Estimates for ideal, clean interfaces

surrogate r2SCAN+rVV10 run on TaSi₂(0001) with a Ni(111) overlayer (remark: this method has passed no lab check, and failed one on pairs that react) finished: work of separation = 4.7 J/m²